crystal	symmetry	method	estimated energy gap [eV]
Ge2ZrTe4	C2/m	ML-HSE06	0.3
SrTi(PO4)2	C2/c	ML-HSE06	4.5
CaFe2O	R-3m	ML-HSE06	0.0
FrYBeTe3	Cmcm	ML-GW (G0W0 from HSE06)	2.8
Sr6GeO8	Fm-3m	ML-HSE06	3.1
Li4TiSe4	I-42m	ML-HSE06	3.1
NaLiCO3	P-62m	ML-HSE06	6.2
WMoTe3Se	P3m1	ML-HSE06	0.6
ZnY2O4	Imma	ML-HSE06	4.2
Al6Ru3Se2O18	P-3m1	ML-HSE06	2.0
AlSiSnN	Pmn2_1	ML-HSE06+D3	0.1
CuRuTaO6	P42nm	ML-HSE06	1.5